Q: What does ML-r2SCAN with HSE06 band edges give for the LaC2/InP(001) metal-semiconductor junction (remark: this method failed a lab check)?
A: The φ_Bn is 0.0 eV.

Task: estimate the ML-r2SCAN with HSE06 band edges result for the ZrIr3/ZnO(000-1) metal-semiconductor junction (remark: this method failed a lab check).
Answer: φ_Bn 0.2 eV

Task: estimate the ML-r2SCAN with HSE06 band edges result for the CaSi/Ge(001) metal-semiconductor junction (remark: this method failed a lab check).
Answer: φ_Bn 0.4 eV

Q: What does ML-r2SCAN with HSE06 band edges give for the Pd2B/3C-SiC(110) metal-semiconductor junction (remark: this method failed a lab check)?
A: The φ_Bn is 0.5 eV.